Surrogate-model predictions

- cubic NaCl(100) on a rhombohedral MoS₂(0001) substrate: ML-r²SCAN+rVV10 separation work 0.24 J m-2
- Sr(111) on Mo-ended SrMoO3(001) (cubic perovskite structure): ML-r²SCAN+rVV10 (remark: this method has passed no lab check, and failed one on pairs that react) ideal work of separation (W_sep) 1.84 J m-2